Approximate values from a learned model for materials that may not exist (not calculations).

[ML-HSE06] tetragonal Ag7 Br1 N7 Na1 O24 (P4/mmm, No. 123): optical dielectric constant = 3.72
[ML-HSE06] monoclinic Ba1 Mn1 O2 (P2₁/c, No. 14): optical dielectric constant = 3.99
[ML-HSE06, on the structure from r2SCAN+rVV10] monoclinic Ag1 Cu1 O8 Re2 (C2/m, No. 12): optical dielectric constant ε∞ calculated with HSE06 = 4.34
[ML-r2SCAN and r2SCAN+rVV10] monoclinic Cs1 N1 O1 Te1 (Cc, No. 9): optical dielectric constant = 3.47
[ML-r²SCAN] AcMg2NbN4 (Cmcm): high-frequency dielectric constant ε∞ (r2SCAN) = 6.02
[ML-r²SCAN] tetragonal Ge1 Mg1 Na2 S4 (I4̄2m, No. 121): high-frequency dielectric constant ε∞ (r2SCAN) = 4.25
[ML-r²SCAN] orthorhombic Cs2 S3 (Cmc2₁, No. 36): high-frequency dielectric constant ε∞ (r2SCAN) = 3.58
[ML-r²SCAN] monoclinic Ge1 O3 Rb2 (P2₁/c, No. 14): high-frequency dielectric constant ε∞ (r2SCAN) = 2.65
[ML-HSE06, on the structure from r2SCAN+rVV10] monoclinic O3 Se1 Sr1 (P2₁/m, No. 11): optical dielectric constant ε∞ calculated with HSE06 = 3.21
[ML-HSE06, on the structure from r2SCAN+D4] rhombohedral Pd1 S2 (R3̄m, No. 166): optical dielectric constant ε∞ calculated with HSE06 = 14.4
[ML-r²SCAN] monoclinic Ag2 Cr3 Nb1 S8 (C2, No. 5): high-frequency dielectric constant ε∞ (r2SCAN) = 12.3
[ML-r²SCAN] triclinic C₇H₈BrCuNO (P1̄, No. 2): optical dielectric constant = 3.43
[ML-HSE06] tetragonal Ag2 Cd1 Ge1 Se4 (I4̄, No. 82): optical dielectric constant = 7.33
[ML-HSE06] monoclinic Ba4 Cu3 O27 Si3 Ti7 (C2, No. 5): optical dielectric constant = 3.95
[ML-r²SCAN] monoclinic F1 Na1 O3 W1 (P2₁/m, No. 11): high-frequency dielectric constant ε∞ (r2SCAN) = 3.03
[ML-r²SCAN] rhombohedral Na1 O3 Sb1 (R3̄, No. 148): high-frequency dielectric constant ε∞ (r2SCAN) = 3.08
[ML-HSE06] monoclinic Ag3 Li1 O6 Pb1 Ti1 (C2, No. 5): optical dielectric constant = 5.38
[ML-r2SCANh] tetragonal B3 Bi1 Cl3 F37 Pt1 (P4/n, No. 85): optical dielectric constant = 2.14
[ML-HSE06] CaMg2N2 (P-3m1): optical dielectric constant = 4.97
[ML-r²SCAN] orthorhombic Bi1 Li1 S3 (Pccn, No. 56): high-frequency dielectric constant ε∞ (r2SCAN) = 8.6
[ML-r²SCAN] monoclinic Cs1 Ge1 O1 S2 Tl1 (C2/m, No. 12): high-frequency dielectric constant ε∞ (r2SCAN) = 4.19
[ML-r²SCAN] monoclinic Ba1 Cu1 In1 S3 (Cm, No. 8): optical dielectric constant = 6.45
[ML-r²SCAN] triclinic Hf1 Hg1 O3 (P1̄, No. 2): high-frequency dielectric constant ε∞ (r2SCAN) = 4.79
[ML-r2SCAN and r2SCAN+rVV10] orthorhombic Cl1 P1 Se1 (Pnma, No. 62): optical dielectric constant = 6.62